However they are worded, all statements below give machine-learned estimates of the named method's results, not calculations or measurements. Some random noise has been added.

The estimated HSE06 number for the defect binding energy (pair and separate parts all uncharged, positive means bound) of the In-on-Si substitution paired with a single Ta interstitial at nearest-neighbour distance in SiGe, ordered as zinc blende (the real alloy is random) is 0.92 eV.
For the Al(111)/C40-type TaSi2(11-21) interface with an amount of C equivalent to 0.33 ML (remark: not checked against measurements), the estimated r2SCAN interfacial work of separation (both surfaces relaxed, impurity retained by the one that binds it more strongly) is 2.03 J/m².
Within the estimated r2SCAN approximation, the energy of segregation (dopant at the optimal interface site minus dopant in the semiconductor) for Mg at a site normally held by Si where IrO2 meets Si(001) (remark: an idealized interface) takes the value -2.64 eV.
For the relaxed film-substrate work of separation for Bi(0001) on Ta-ended TaB2(0001) (aluminium diboride structure) with B at a dose of 8.9e14 cm^-2 where the two meet (remark: this method has passed no lab check, and failed one on pairs that react), the estimated r2SCAN+rVV10 value is about 1.5 J/m2.
Based on estimated r2SCAN, the work of separation after relaxation for Co(0001)/TaN-ended ε-Fe2N-type Ta2N(-12-11) with a sheet density of 1.1e15 Cl atoms per cm² between film and substrate (remark: not checked against measurements) is estimated at about 0.5 J/m².
Note that the estimated r2SCAN solute segregation energy (energy with the dopant at its preferred interface site less that with it in the semiconductor) for one Ti atom in an interstitial position at the interface between WSi2 and Ge(001) (remark: an idealized interface) is -3.1 eV.
Here the neutral-pair binding energy for the 1NN complex of Sb on the Ge sublattice with S on the Ge sublattice in SiGe, ordered as zinc blende (the real alloy is random) is given by estimated HSE06 as 0.28 eV.
Using estimated r2SCAN, we find that the segregation energy per dopant atom for the RhGa (relaxed from COD 1540930)/Si(111) heterointerface hosting Be occupying one Si site (remark: an idealized interface) is -1.18 eV.
